Surrogate-model predictions

{"compound": "tetragonal Ir₃Si(110) deposited on monoclinic Nb₆C₅(110)", "method": "ML-predicted r2SCAN+rVV10", "ideal work of separation [J/m2]": 5.4}
{"compound": "hexagonal ScB₂(0001) deposited on cubic ScNi₂(111)", "method": "ML-predicted r2SCAN+rVV10", "ideal work of separation [J/m2]": 5.4}
{"compound": "orthorhombic Sc₂Se₃(001) deposited on trigonal SnSe₂(0001)", "method": "ML-predicted r2SCAN+rVV10", "ideal work of separation [J/m2]": 0.3}
{"compound": "Mo(110)/SnO(001) (litharge structure)", "method": "ML-predicted r2SCAN+rVV10", "remark": "this method failed a lab check: a work of adhesion's change between two substrates", "ideal work of separation [J/m2]": 1.7}
{"compound": "hexagonal CaAgAs(101̄0) deposited on trigonal SrMg₂Sb₂(101̄1)", "method": "ML-predicted r2SCAN+rVV10", "ideal work of separation [J/m2]": 1}
{"compound": "Ba(110) on Ti-ended Ti2AlC(0001) (211 MAX structure)", "method": "ML-predicted r2SCAN+rVV10", "remark": "this method has passed no lab check, and failed one on pairs that react", "ideal work of separation [J/m2]": 1.8}
{"compound": "cubic YPt₃(100) deposited on tetragonal CoPt(101)", "method": "ML-predicted r2SCAN+rVV10", "ideal work of separation [J/m2]": 3.4}
{"compound": "Pd(111)/SiO₂(001) (α-cristobalite structure)", "method": "ML-predicted r2SCAN+rVV10", "remark": "this method failed a lab check: a work of adhesion's change between two substrates", "ideal work of separation [J/m2]": 1.7}
{"compound": "cubic LaPd₃(110) deposited on orthorhombic TaB(001)", "method": "ML-predicted r2SCAN+rVV10", "ideal work of separation [J/m2]": 4.1}
{"compound": "cubic TiRu(100) deposited on monoclinic SnNb₂O₆(001)", "method": "ML-predicted r2SCAN+rVV10", "remark": "this method failed a lab check: work of separation", "ideal work of separation [J/m2]": 2.9}
{"compound": "Fm-3m DyH2(110) on Pm-3m TbHg(110)", "method": "ML-predicted r2SCAN+rVV10", "ideal work of separation [J/m2]": 1.8}
{"compound": "monoclinic Pt₃Si(111̄) deposited on trigonal BaMg₂Sb₂(101̄1)", "method": "ML-predicted r2SCAN+rVV10", "remark": "this method failed a lab check: work of separation", "ideal work of separation [J/m2]": 1.7}